Estimates from a network trained on simulations for materials that may not exist (not calculations)

Within ML-r2SCAN shifted to the HSE06 gap, Sr4Sc6WO16 in I-43m is found to have an onset of direct absorption at 1 per μm of 4.78 eV.
Within ML-r2SCAN shifted to the HSE06 gap, TaAcCeO6 in P-31c, no. 163 is found to have an onset of direct absorption at 1 per μm of 4.25 eV.
CoSiF6·6H2O in P-1, no. 2 was studied in ML-r2SCAN+U shifted to the HSE06 gap, where its onset of direct absorption at 1 per μm equals 7.06 eV.
EuPbSbO6 in P312, no. 149 was studied in ML-r2SCAN shifted to the HSE06 gap, where its onset of direct absorption at 1 per μm equals 3.05 eV.